Surrogate-model predictions

compound, theory, remark, work of separation [J/m²]
TaN(11-20) (P-62m) on NdOCl(001) (P4/nmm), ML-r2SCAN+rVV10, this method failed a lab check: work of separation, 0.39
RbLaS2(10-14) (R-3m) on MgB4(101) (Pnma), ML-r2SCAN+rVV10, -, 1.34
ScPO4(100) (I41/amd) on CdGeAs2(101) (I-42d), ML-r2SCAN+rVV10, -, 0.53
Ag(111) (Fm-3m) on Sb2Te2Se(0001) (R-3m), ML-r2SCAN+rVV10, this method failed a lab check: work of separation, 0.67
LaCd(100) (Pm-3m) on PtP2(100) (Pa-3), ML-r2SCAN+rVV10, this method failed a lab check: work of separation, 3.23
Mo2C(010) (Pbcn) on Ti5Se4(100) (I4/m), ML-r2SCAN+rVV10, -, 2.24
TaSb2(20-1) (C2/m) on TaN(10-11) (P-6m2), ML-r2SCAN+rVV10, -, 2.8
Co2AlSi2(0001) (P-3m1) on CuSe2(010) (Pnnm), ML-r2SCAN+rVV10, -, 1.13
Ru(0001)–Mn5Si3-type Ti5Si3(10−10) interface, ML-r2SCAN+rVV10, "this method has passed no lab check, and failed one on pairs that react", 5.51
CaMg2Bi2(0001) (P-3m1) on CdS(110) (F-43m), ML-r2SCAN+rVV10, -, 0.87
Ti3O(0001) (P-31c) on Cu3Au(100) (Pm-3m), ML-r2SCAN+rVV10, -, 4.42
Y2C(0001) (R-3m) on W2C(010) (Pbcn), ML-r2SCAN+rVV10, -, 3.36
Th(111) (Fm-3m) on BaCO3(001) (Pnma), ML-r2SCAN+rVV10, this method failed a lab check: work of separation, 0.78
MoTe2(0001) (P63/mmc) on BaAgSb(10-10) (P63/mmc), ML-r2SCAN+rVV10, -, 0.51
Ag(111) on HfO2(110) (polar orthorhombic hafnia structure), ML-r2SCAN+rVV10, this method failed a lab check: a work of adhesion's change between two substrates, 1
CaPdF6(01-12) (R-3) on SrBiO3(011) (P21/c), ML-r2SCAN+rVV10, -, 1.29
P-6m2 WC(10-11) on Cmcm CaTi2O4(010), ML-r2SCAN+rVV10, -, 2.85
Fm-3m PbS(100) on R-3c IrF3(10-11), ML-r2SCAN+rVV10, -, 1.68
Pmmn RuB2(001) on Pnma BaCO3(100), ML-r2SCAN+rVV10, this method failed a lab check: work of separation, 0.97
P63mc BeO(10-10) on R-3m RbLuO2(0001), ML-r2SCAN+rVV10, -, 0.35
TiIr3(110) (Pm-3m) on Ga2Te5(101) (I4/m), ML-r2SCAN+rVV10, this method failed a lab check: work of separation, 3.2
RbTmS2(0001) (R-3m) on KI(110) (Fm-3m), ML-r2SCAN+rVV10, -, 0.25
Pd(111)–TaN-terminated TaN(0001) (ε-TaN type) interface, ML-r2SCAN+rVV10, "this method has passed no lab check, and failed one on pairs that react", 2.49
CaTi2O4(001) (Cmcm) on ZnF2(100) (P42/mnm), ML-r2SCAN+rVV10, this method failed a lab check: work of separation, 2.32